A fitted model's guesses (not first-principles results).

P4/nmm LaOF(100) on R-3m RbTmS2(0001) | ML-r²SCAN+rVV10 with HSE06 band edges (remark: 4f levels left out) | valence band discontinuity ΔEv (positive if higher in LaOF): -2.39 eV
Cu7 Sb1 in No. 11, Sb–Cu exchange defect, charge: 0 | ML-DFT (r2SCAN) | total energy change on exchanging the positions of two nearby atoms: 1.28 eV
amorphous SiO2/HfO2 with an oxide layer of 75% Ta and 25% Hg | ML-DFT (r2SCAN) (remark: a learned potential made the glass; this method failed a lab check; the HfO2 is largely crystalline) | ΔVT: -0.520 V
non-crystalline Ba-Ta-Hf-O (cation ratio Ba:Ta:Hf = 48:36:16) | ML-r²SCAN+rVV10 (remark: a learned potential made the glass) | mass density (ρ): 6.73 g cm⁻³
amorphous Fe71Y29 oxide | ML-DFT (r2SCAN) (remark: a learned potential made the glass) | low-frequency dielectric constant: 16.6
warwickite MgScO(BO3) | ML-DFT (r2SCAN) | electronic contribution to the dielectric constant: 3.29
non-crystalline Si27.5Al9.4La2.4O36.4N24.3 | ML-hybrid DFT (HSE06) (remark: a learned potential made the glass) | predicted band gap Eg including band-tail states: 4.40 eV
In0.875Al0.125As0.0625P0.9375–CdSe heterointerface, coherently strained to (001)-oriented InP | ML-HSE06 with spin–orbit coupling (remark: this method failed a lab check) | conduction band discontinuity ΔEc (positive if higher in CdSe): -0.48 eV
Br5 Nd3 O1 Se1 in No. 2, (001) facet | ML-r²SCAN+rVV10 (remark: 4f levels left out) | ionization potential (IP): 6.98 eV
Ta3Cr3Sb in Pnna | ML-DFT (r2SCAN) | modulus of rigidity: 87 GPa
Ag1 Cd2 In1 S4 in No. 75, point defect V_{S}, in the growth that favours it most | ML-r²SCAN with HSE06 band edges (remark: further charges may be stable) | defect formation energy with EF halfway between the VBM and CBM: 1.86 eV
non-crystalline IGTO (Sn:Ga:In = 55:31:14) | ML-r²SCAN+rVV10 (remark: a learned potential made the glass) | ΔEf: -1.82 eV atom⁻¹